monoclinic Cs3Ti2 (C2/c) was studied in ML-r²SCAN+rVV10, where its sunlight absorbed by an opaque piece equals 58.3 %.
Within ML-DFT-r2SCAN, orthorhombic Sb5WCr6 (Immm) is found to have a sunlight absorbed by an opaque piece of 48.4 %.
tetragonal SrLa4Pd4 (I4/m) was studied in ML-DFT-r2SCAN, where its sunlight absorbed by an opaque piece equals 44.6 %.
monoclinic Hf5Zn4 (C2/m) was studied in ML-DFT-r2SCAN, where its sunlight absorbed by an opaque piece equals 43.9 %.
rhombohedral FeNi3Au9 (R32) was studied in ML-DFT-r2SCAN, where its sunlight absorbed by an opaque piece equals 33.3 %.
Ca3Mg14Ga10Bi3 (P2/m) was studied in ML-DFT-r2SCAN, where its sunlight absorbed by an opaque piece equals 35.0 %.
hexagonal LaIr3Si2 (P6/mmm) was studied in ML-DFT-r2SCAN, where its sunlight absorbed by an opaque piece equals 40.1 %.
Within ML-DFT-r2SCAN, orthorhombic ZrAl2Ir2Au (Fmmm) is found to have a sunlight absorbed by an opaque piece of 45.4 %.
hexagonal Y3Mg3Pd2Ga (P-62m) was studied in ML-DFT-r2SCAN, where its sunlight absorbed by an opaque piece equals 37.1 %.
tetragonal Cs3Pa2O5F2 (I4/mmm) was studied in ML-DFT-r2SCAN, where its sunlight absorbed by an opaque piece equals 83.3 %.
Within ML-DFT-r2SCAN, monoclinic Ga2InGe (P2/m) is found to have a sunlight absorbed by an opaque piece of 20.6 %.
Within ML-DFT-r2SCAN, tetragonal HfNi2CdSb2 (I-42d) is found to have a sunlight absorbed by an opaque piece of 52.9 %.